AlGa₅La₆ in Immm / ML-r2SCAN / bulk modulus: 54 GPa
Ba(110) on NbN(001) / ML-r2SCAN+rVV10 (remark: this method failed a lab check) / work of separation: 1.15 J/m²
BCZr₄(100) surface in C2/m / ML-r2SCAN / surface energy: 1.68 J/m²
ordered Ba₀.₂₅Sr₀.₇₅MnO₃ in Im3̄m / ML-PBEsol+U, on the structure from r2SCAN+U / electronic permittivity: 12.0
BaMnIr4O8 in Cmce / ML-r2SCAN / plasma frequency: 2.03 eV
Mg₂N₃Ta in P4₂/mnm / ML-r2SCAN / electronic permittivity by r2SCAN: 4.92
LiMgNaS₄Si in I4̄ / ML-r2SCAN+rVV10 / bulk modulus: 43.4 GPa
KLaO₂(101̄4)/AlN(112̄0) interface / ML-r2SCAN+rVV10 with HSE06 band edges / valence offset (film less substrate): -1.37 eV